PdAl$_2$ in Fm$\bar{3}$m, (1 1 0) face by ML-r²SCAN => workfunction 4.50 eV
BaLaLuTiO$_6$ in P4/mmm by ML-r²SCAN => rigidity modulus 93 GPa
TlAuThTe$_3$ in Cmcm by ML-r2SCAN+rVV10 => effective mass (holes) 0.61 m₀
HgCd$_2$S$_3$ in Cc, H at an interstitial site by ML-HSE06 (remark: further charges may be stable) => E(+/0) - E$_{VBM}$ 1.52 eV
CsK$_2$YNb$_2$O$_8$ in P$\bar{3}$, interstitial Y diffusion, ion charge: 2, path: the easiest by ML-r2SCAN on a learned potential's paths => diffusion barrier 1.44 eV
Pt$_2$TaP$_7$F$_{24}$ in R3m, (11$\bar{2}$0) face by ML-r2SCAN+rVV10 => ionization energy 6.72 eV
BaP$_3$ in C2/m, T = 300 K by ML-r²SCAN => isotopically pure κ$_{ph}$ 2.74 W/m·K
Sc$_5$AsS$_6$ in P$\bar{1}$ by ML-HSE06 => total (electronic + ionic) dielectric constant 21.0